# Properties predicted by machine learning for real and hypothetical materials

ML-r2SCAN predicts that BaY<sub>3</sub>F<sub>11</sub> (space group Pmma) has a total (electronic + ionic) dielectric constant of 10.2.
ML-r2SCAN gives Ti<sub>3</sub>Zn<sub>3</sub>Re<sub>6</sub>Ag (space group Fm-3m) a ρ(300 K) of 58 μΩ-cm.
ML-r2SCAN predicts that the (01-12) surface of ZnOsCl6 (space group R-3) has an E<sub>vac</sub> − E<sub>VBM</sub> of 6.65 eV.
ML-r2SCAN predicts that largely disordered La on amorphous ZrO2 (remark: a learned potential made the glass; this method failed a lab check) has an effective metal work function of 3.56 eV.
ML-r2SCAN+rVV10 predicts that Ca3Ag4Ge2Bi9 (space group I-4m2) has an enthalpy of formation of -0.19 eV atom⁻¹.
ML-r2SCAN with HSE06 band edges gives potassium on the barium site (K<sub>Ba</sub>) in 9R perovskite barium metasilicate (remark: further charges may be stable) an acceptor ionization energy (-1/0) of 0.88 eV.
ML-r2SCAN+U gives CaMn<sub>4</sub>O<sub>8</sub> (space group C2/m) a hole effective mass of 2.22 m₀.
an ML model of a dielectric-dependent hybrid + spin-orbit coupling predicts that the interface of BaSn<sub>x</sub>Ti<sub>1−x</sub>O<sub>3</sub> (x = 0.25) with BaSnO<sub>3</sub> on LaLuO<sub>3</sub>(001) (remark: this method failed a lab check) has a conduction band offset (second layer relative to the first layer) of -0.76 eV.